Neural-network predictions for real and hypothetical materials (not first-principles results).

We ran ML-r2SCAN+rVV10 on F-43m InP(110) on I-4 Zr3Te(100) (remark: this method failed a lab check) and found that its W_sep is 2.41 J m⁻².
We ran ML-r2SCAN+rVV10 on P2/c MgWO4(010) on I4/mmm TiGa3(001) (remark: this method failed a lab check) and found that its W_sep is 1.23 J m⁻².
When R-3m KPrO2(10-14) on P4/nmm BiOF(001) is calculated with ML-r2SCAN+rVV10 (remark: this method failed a lab check), the W_sep is 0.67 J m⁻².
We ran ML-r2SCAN+rVV10 on the MnAs(10-10) (P63/mmc)/Pd2Si(10-10) (P-62m) interface, coincidence cell 2 (remark: this method failed a lab check) and found that its W_sep is 2.01 J m⁻².
We ran ML-r2SCAN+rVV10 on the AlInN2(010) (Pmc21) [wurtzite (10-10)]/Na3P(10-10) (P63/mmc) interface (remark: this method failed a lab check) and found that its W_sep is 1.07 J m⁻².
We ran ML-r2SCAN+rVV10 on the Ga7Te10(01-12) (R32)/RbErS2(10-14) (R-3m) interface (remark: this method failed a lab check) and found that its W_sep is 0.47 J m⁻².
We ran ML-r2SCAN+rVV10 on the Re(10-11) (P63/mmc)/TlBiTe2(10-14) (R-3m) interface (remark: this method failed a lab check) and found that its W_sep is 2.46 J m⁻².
We ran ML-r2SCAN+rVV10 on the Li(111) (Im-3m)/WSe2(0001) (P63/mmc) interface (remark: this method failed a lab check) and found that its W_sep is 0.69 J m⁻².
When the RhTe(10-10) (P63/mmc)/LaCd(100) (Pm-3m) interface, coincidence cell 2 is calculated with ML-r2SCAN+rVV10 (remark: this method failed a lab check), the W_sep is 2.72 J m⁻².
When I4/mmm TiAl3(112) on Fm-3m CoSi2(110) is calculated with ML-r2SCAN+rVV10 (remark: this method failed a lab check), the W_sep is 3.32 J m⁻².
We ran ML-r2SCAN+rVV10 on the NiSb2(010) (Pnnm)/BaTiO3(110) (P4mm) interface (remark: this method failed a lab check) and found that its W_sep is 0.63 J m⁻².
When the BaZrO3(110) (Pm-3m)/AcOCl(001) (P4/nmm) interface is calculated with ML-r2SCAN+rVV10 (remark: this method failed a lab check), the W_sep is 0.89 J m⁻².
When the La2Zr2O7(110) (Fd-3m)/Xe(110) (Fm-3m) interface is calculated with ML-r2SCAN+rVV10 (remark: this method failed a lab check), the W_sep is 0.17 J m⁻².
We ran ML-r2SCAN+rVV10 on Cmcm LaRh(010) on R-3c Ga2O3(0001) (remark: this method failed a lab check) and found that its W_sep is 2.28 J m⁻².
When the GaN(0001)B (P63mc)/RuAs2(010) (Pnnm) interface is calculated with ML-r2SCAN+rVV10 (remark: this method failed a lab check), the W_sep is 2.06 J m⁻².
When R-3m Bi(0001) on C2/c LuNbO4(010) is calculated with ML-r2SCAN+rVV10 (remark: this method failed a lab check), the W_sep is 0.32 J m⁻².
We ran ML-r2SCAN+rVV10 on the BaO2(001) (I4/mmm)/Sr2PdO3(001) (Immm) interface (remark: this method failed a lab check) and found that its W_sep is 0.63 J m⁻².
We ran ML-r2SCAN+rVV10 on the WC(11-20) (P-6m2)/MgO(100) (Fm-3m) interface (remark: this method failed a lab check) and found that its W_sep is 1.35 J m⁻².
When the NdSe(100) (Fm-3m)/InGaO3(0001) (P63/mmc) interface is calculated with ML-r2SCAN+rVV10 (remark: this method failed a lab check), the W_sep is 2.05 J m⁻².
When the In(101) (I4/mmm)/TiN(100) (Fm-3m) interface is calculated with ML-r2SCAN+rVV10 (remark: this method failed a lab check), the W_sep is 0.95 J m⁻².
When the LiCl(100) (Fm-3m)/RhTe(10-10) (P63/mmc) interface is calculated with ML-r2SCAN+rVV10 (remark: this method failed a lab check), the W_sep is 0.24 J m⁻².
When the K2SO4(100) (Pnma)/SiC2N4(111) (Pn-3m) interface is calculated with ML-r2SCAN+rVV10 (remark: this method failed a lab check), the W_sep is 0.86 J m⁻².
When the ZrSe3(001) (P21/m)/Nb3Se4(10-10) (P63/m) interface is calculated with ML-r2SCAN+rVV10 (remark: this method failed a lab check), the W_sep is 0.97 J m⁻².
We ran ML-r2SCAN+rVV10 on the MoTe2(0001) (P63/mmc)/GaAs(110) (F-43m) interface, coincidence cell 2 (remark: this method failed a lab check) and found that its W_sep is 0.27 J m⁻².